Estimates for ideal, clean interfaces

Q: What does ML-r2SCAN+rVV10 give for P63/mmc Cr2AlC(0001) on R-3m YOF(0001) (remark: this method failed a lab check: work of separation)?
A: The work of interfacial separation is 0.82 J/m².

Q: What does ML-r2SCAN+rVV10 give for P63/mcm Ti5Si3(10-11) on Cmcm ScGe(010)?
A: The work of interfacial separation is 2.7 J/m².

Task: estimate the ML-r2SCAN+rVV10 result for potassium(110) bonded to zirconia(001) (tetragonal zirconia structure) (remark: this method failed a lab check: a work of adhesion's change between two substrates).
Answer: work of separation (WoS) 0.74 J/m²

Q: What does ML-r2SCAN+rVV10 give for SrGeTeO$_6$(11-22) covered by Bi$_2$Te$_2$S(0001)?
A: The work of interfacial separation is 0.29 J/m².